ML-r²SCAN predicts that YIn3/InGaP2(001) has an interface energy of 0.1 J/m².

ML-r²SCAN gives palladium diarsenide/aluminum arsenide (001) an interface energy of 1.0 J/m².

ML-r²SCAN gives K on ZnTe(001) an interface energy of -2.1 J/m².

ML-r²SCAN predicts that Pt5Ga3/β-Ga2O3(100) has an interface energy of 1.3 J/m².

ML-r²SCAN predicts that lanthanum dicarbide/diamond(110) has an interface energy of 3.7 J/m².

ML-r²SCAN predicts that titanium aluminide/AlGaAs2(001) has an interface energy of 0.5 J/m².

ML-r²SCAN gives platinum digermanide/cadmium sulfide (10-10) an interface energy of 0.8 J/m².

ML-r²SCAN predicts that ditantalum silicide/gallium nitride (0001) has an interface energy of 1.5 J/m².

ML-r²SCAN gives gadolinium diboride/aluminum arsenide (001) an interface energy of 0.3 J/m².

ML-r²SCAN gives ytterbium/β-Ga2O3(-201) an interface energy of -6.6 J/m².

ML-r²SCAN gives Fe on α-Ga2O3(0001) an interface energy of 3.3 J/m².

ML-r²SCAN predicts that PdGa5/3C-SiC(100) has an interface energy of 1.3 J/m².

ML-r²SCAN gives Au5Sn/In2AsP(001) an interface energy of 0.3 J/m².

ML-r²SCAN gives europium disilicide/AlGaN2(000-1) an interface energy of 0.8 J/m².

ML-r²SCAN gives NiGa/zinc telluride (001) an interface energy of 1.0 J/m².

ML-r²SCAN predicts that Ti4P3/InGaAs2(110) has an interface energy of 1.0 J/m².